These calculated values have been blurred a little, so none is exact.

We consider oxygen sitting on arsenic or phosphorus sites where the In<sub>0.5</sub>Ga<sub>0.5</sub>P layer meets the underlying GaAs(001) (0.78×10¹⁴/cm²), for which the approximate r²SCAN interfacial segregation energy relative to bulk In<sub>0.5</sub>Ga<sub>0.5</sub>P is 0.01 eV.
Question: For Tl_Ge or Tl_Si at the Si<sub>0.5</sub>Ge<sub>0.5</sub>/Si(001) interface (1.69×10¹⁴/cm²) (remark: the alloy is an ordered stand-in), what is the interfacial segregation energy relative to bulk Si<sub>0.5</sub>Ge<sub>0.5</sub> in approximate HSE06? Answer: about 0.0 eV.
Entry for Sb_Ge or Sb_Si at the Si<sub>0.5</sub>Ge<sub>0.5</sub>/Si(110) interface (1.19×10¹⁴/cm²) (remark: the alloy is an ordered stand-in): approximate HSE06 E<sub>seg</sub> (from bulk Si) = 0.0 eV.
In approximate r²SCAN, the interfacial segregation energy relative to bulk Al<sub>0.25</sub>Ga<sub>0.75</sub>As associated with bismuth substituted for arsenic at the interface of Al<sub>0.25</sub>Ga<sub>0.75</sub>As grown on GaAs(001) (1.56×10¹⁴/cm²) is about -0.06 eV.
What does approximate r²SCAN give for the interfacial segregation energy relative to bulk Si<sub>0.75</sub>Ge<sub>0.25</sub> of Tl in place of Ge or Si at the interface of Si0.75Ge0.25 on Si(001) (0.84×10¹⁴ per cm²) (remark: the alloy is an ordered stand-in)? about 0.0 eV.
With approximate r²SCAN, the interfacial segregation energy relative to bulk In<sub>0.5</sub>Ga<sub>0.5</sub>P for bismuth substituted for phosphorus at the interface of In<sub>0.5</sub>Al<sub>0.5</sub>P grown on In<sub>0.5</sub>Ga<sub>0.5</sub>P(001) (0.78×10¹⁴/cm²) is 0.0 eV.
Checked the approximate r²SCAN interfacial segregation energy relative to bulk Al<sub>0.25</sub>Ga<sub>0.75</sub>As for boron sitting on aluminum or gallium sites where the Al<sub>0.25</sub>Ga<sub>0.75</sub>As layer meets the underlying GaAs(001) (0.78×10¹⁴/cm²) and got about 0.0 eV.
The value we adopt for the approximate r²SCAN interfacial segregation energy relative to bulk Al<sub>0.25</sub>Ga<sub>0.75</sub>As of interstitial F at the Al<sub>0.25</sub>Ga<sub>0.75</sub>As/GaAs(001) interface (0.78×10¹⁴/cm²) is -0.10 eV.
If you need the interfacial segregation energy relative to bulk In<sub>0.25</sub>Ga<sub>0.75</sub>N for selenium substituted for nitrogen at the interface of In<sub>0.25</sub>Ga<sub>0.75</sub>N grown on GaN(0001) (0.95×10¹⁴/cm²), approximate r²SCAN gives -0.22 eV.
If approximate HSE06 is used for scandium sitting on gallium or indium sites where the In<sub>0.5</sub>Ga<sub>0.5</sub>P layer meets the underlying GaAs(001) (1.56×10¹⁴/cm²), the resulting interfacial segregation energy relative to bulk In<sub>0.5</sub>Ga<sub>0.5</sub>P is 0.13 eV.
For boron sitting on gallium or indium sites where the In<sub>0.5</sub>Ga<sub>0.5</sub>As layer meets the underlying InP(001) (0.72×10¹⁴/cm²), the interfacial segregation energy relative to bulk InP expected from approximate r²SCAN is about -0.09 eV.
